Learned estimates of DFT results for materials that may not exist (not calculations).

Q: What does ML-r²SCAN give for a W5Si3/GaSb(001) Schottky contact?
A: The specific interfacial energy is 1.51 J/m2.

Task: estimate the ML-r²SCAN result for Zr3Si2 on AlN(000-1).
Answer: specific interfacial energy 2.14 J/m2

Task: estimate the ML-r²SCAN result for a ScPt/AlAs(110) Schottky contact.
Answer: specific interfacial energy 0.44 J/m2

Task: estimate the ML-r²SCAN result for a TiP/Ga2AsSb(001) Schottky contact.
Answer: specific interfacial energy 1.25 J/m2

Task: estimate the ML-r²SCAN result for a NbSi2/GaN(000-1) Schottky contact.
Answer: specific interfacial energy 1.72 J/m2

Task: estimate the ML-r²SCAN result for a CoGa3/GaAs(110) Schottky contact.
Answer: specific interfacial energy 0.94 J/m2

Q: What does ML-r²SCAN give for a TiCu2Al/Cd2SeTe(001) Schottky contact?
A: The specific interfacial energy is 0.63 J/m2.

Task: estimate the ML-r²SCAN result for a Nb3Te/Cd2SeTe(001) Schottky contact.
Answer: specific interfacial energy 0.41 J/m2

Q: What does ML-r²SCAN give for a ZrB12/InAlAs2(001) Schottky contact?
A: The specific interfacial energy is 1.52 J/m2.

Task: estimate the ML-r²SCAN result for a HfB2/O-terminated diamond(111) Schottky contact.
Answer: specific interfacial energy -5.25 J/m2

Q: What does ML-r²SCAN give for a Tl/CdSe(0001) Schottky contact?
A: The specific interfacial energy is 0.02 J/m2.

Q: What does ML-r²SCAN give for a V3Si/GaN(000-1) Schottky contact?
A: The specific interfacial energy is 0.95 J/m2.

Q: What does ML-r²SCAN give for ZrH on Si(110), with segregated Sb?
A: The specific interfacial energy is 0.01 J/m2.

Task: estimate the ML-r²SCAN result for a PtGe2/SiGe(001) Schottky contact.
Answer: specific interfacial energy 0.70 J/m2

Task: estimate the ML-r²SCAN result for an AuSb2/4H-SiC(0001) Schottky contact.
Answer: specific interfacial energy 1.70 J/m2

Task: estimate the ML-r²SCAN result for a VAu2/ZnO(0001) Schottky contact.
Answer: specific interfacial energy -0.05 J/m2

Q: What does ML-r²SCAN give for an YNi3/ZnO(000-1) Schottky contact?
A: The specific interfacial energy is -3.13 J/m2.

Task: estimate the ML-r²SCAN result for an IrGe/SiGe(110) Schottky contact.
Answer: specific interfacial energy 0.45 J/m2

Task: estimate the ML-r²SCAN result for ZrC on ZnS(110).
Answer: specific interfacial energy 0.02 J/m2

Task: estimate the ML-r²SCAN result for a CoAl/c-BN(110) Schottky contact.
Answer: specific interfacial energy 3.76 J/m2

Task: estimate the ML-r²SCAN result for ScIn3 on 6H-SiC(000-1).
Answer: specific interfacial energy 1.31 J/m2

Task: estimate the ML-r²SCAN result for YB2 on InGaP2(001).
Answer: specific interfacial energy -0.07 J/m2

Task: estimate the ML-r²SCAN result for a VN/InAs(001) Schottky contact.
Answer: specific interfacial energy 0.88 J/m2

Task: estimate the ML-r²SCAN result for a ScSn2/AlN(000-1) Schottky contact.
Answer: specific interfacial energy 1.36 J/m2